Task: estimate the ML-DFT-HSE06 result for the (100) surface plane of Al2 Ba3 Te6 (space group C2/c) (from the bulk band edges).
Answer: IP 4.8 eV

Q: What does ML-DFT-HSE06 give for the (0001) surface of PdSnF6 (space group R-3) (from the bulk band edges)?
A: The IP is 10.1 eV.

Task: estimate the ML-DFT-r2SCAN result for the (111) surface plane of C2 Dy1 K1 O6 (space group C2/c) (from the bulk band edges) (remark: 4f levels left out).
Answer: IP 6.7 eV

Task: estimate the ML-DFT-HSE06 result for the (100) surface plane of Pt1 S2 (space group Pnnm) (from the bulk band edges).
Answer: IP 6.3 eV

Q: What does ML-DFT-HSE06 give for the (10-11) surface plane of Ba1 S6 Sb2 (space group P-31m) (from the bulk band edges)?
A: The IP is 6.8 eV.

Task: estimate the ML-r²SCAN+U result for the (102) surface plane of Ag2 Cu4 F9 (space group P-1) (from the bulk band edges).
Answer: IP 6.1 eV

Q: What does ML-r²SCAN+rVV10 give for the (100) surface plane of Na2 Se4 Si1 Sr1 (space group I222) (from the bulk band edges)?
A: The IP is 5.8 eV.

Q: What does ML-DFT-HSE06 give for the (001) surface plane of Na2 O4 Sn1 Zn1 (space group P2/m) (from the bulk band edges)?
A: The IP is 3.5 eV.

Task: estimate the ML-DFT-HSE06 result for the (001) surface plane of Al2 Se3 (space group Pnma) (from the bulk band edges).
Answer: IP 6.6 eV

Task: estimate the ML-DFT-HSE06 result for the (40-1) surface plane of Cu2 O3 Zr1 (space group Cm) (from the bulk band edges).
Answer: IP 5.7 eV

Task: estimate the ML-DFT-HSE06 result for the (102) surface of Ba3BPSe7 (space group Pnma) (from the bulk band edges).
Answer: IP 5.2 eV

Task: estimate the ML-DFT-HSE06 result for the (001) surface plane of Ba1 Ge4 Mn2 S6 (space group Pbca) (from the bulk band edges).
Answer: IP 5.5 eV

Task: estimate the ML-DFT-r2SCAN result for the (111) surface plane of Ac1 B1 P7 (space group C2/c) (from the bulk band edges).
Answer: IP 4.8 eV

Task: estimate the ML-DFT-HSE06 result for the (110) surface plane of As2 Ga1 In1 (space group I-42d) (from the bulk band edges).
Answer: IP 5.2 eV

Task: estimate the ML-r²SCAN+U result for the (102) surface of Zn(NO3)2 (space group I-42d) (from the bulk band edges).
Answer: IP 8.4 eV

Task: estimate the ML-DFT-HSE06 result for the (101) surface of Ba3Y2P4 (space group C2/c) (from the bulk band edges).
Answer: IP 3.4 eV

Task: estimate the ML-DFT-HSE06 result for the (001) surface plane of As1 Ga1 Se3 (space group C2/m) (from the bulk band edges).
Answer: IP 5.6 eV

Q: What does ML-r²SCAN+rVV10 give for the (100) surface plane of As1 Ca2 K2 P1 (space group P4mm) (from the bulk band edges)?
A: The IP is 3.0 eV.

Task: estimate the ML-r²SCAN+rVV10 result for the (001) surface plane of Bi1 S3 Tl1 (space group Pnma) (from the bulk band edges).
Answer: IP 5.9 eV

Task: estimate the ML-DFT-HSE06 result for the (111) surface plane of As2 O10 Pd1 Ra1 Sb2 (space group P2/m) (from the bulk band edges).
Answer: IP 6.6 eV

Q: What does ML-DFT-HSE06 give for the (110) surface of BaRaP4S6O6 (space group C2221) (from the bulk band edges)?
A: The IP is 6.7 eV.

Q: What does ML-DFT-r2SCAN give for the (001) surface of La3TlVB2Se10 (space group P-421m) (from the bulk band edges)?
A: The IP is 4.7 eV.

Q: What does ML-DFT-HSE06 give for the (10-14) surface plane of Ag1 S2 Sc1 (space group R-3m) (from the bulk band edges)?
A: The IP is 6.0 eV.

Task: estimate the ML-DFT-r2SCAN result for the (010) surface plane of Ce1 O6 Th2 (space group Immm) (from the bulk band edges).
Answer: IP 6.3 eV